Machine-learning estimates, not calculations

Q: What does estimated DFT-HSE06 give for the W-Li pair (W_Ga–Li_i) in zinc-blende AsGa?
A: The binding energy Eb (W_Ga⁻¹ + Li_i⁺¹ ⇌ (W_Ga-Li_i)⁰, positive means attraction) is 0.57 eV.

Task: estimate the estimated DFT-HSE06 result for the Cr-Na pair (Cr_i–Na_i) in hexagonal La2O3 (remark: shallow levels aren't counted).
Answer: transition level ε(+2/+1) measured from the VBM 3.52 eV

Q: What does ML-predicted DFT-r2SCAN give for interstitial Zr (Zr_i) diffusion in zinc-blende AsB in No. 216 (+2 charge state)?
A: The migration barrier is 2.42 eV.

Q: What does ML-predicted DFT-HSE06 give for the B-F pair (B_Hf–F_O) in o-HfO2 in No. 29?
A: The binding energy Eb (B_Hf⁻² + F_O⁻¹ ⇌ (B_Hf-F_O)⁻³, positive means attraction) is 1.2 eV.

Q: What does estimated DFT-HSE06 give for the P-Re pair (P_N–Re_Ga) in hexagonal GaN (remark: shallow levels aren't counted)?
A: The transition level ε(+3/+2) measured from the VBM is 0.62 eV.

Q: What does estimated DFT-HSE06 give for the Mo-Mn pair (Mo_In–Mn_i) in bixbyite In2O3 in No. 206?
A: The binding energy Eb (Mo_In⁺² + Mn_i⁺² ⇌ (Mo_In-Mn_i)⁺⁴, positive means attraction) is -1.19 eV.

Q: What does ML-predicted DFT-HSE06 give for Be on Si's site next to vanadium (V, which isn't a vacancy) on Si's site in 4H-SiC in P63mc?
A: The binding energy Eb (Be_Si⁻² + vanadium_Si⁻¹ ⇌ (Be_Si-vanadium_Si)⁻³, positive means attraction) is -0.84 eV.

Q: What does ML-DFT-HSE06 give for the Mg-Be pair (Mg_Al–Be_i) in corundum (Al2O3) (remark: shallow levels aren't counted)?
A: The transition level ε(+1/-1) measured from the VBM is 6.41 eV.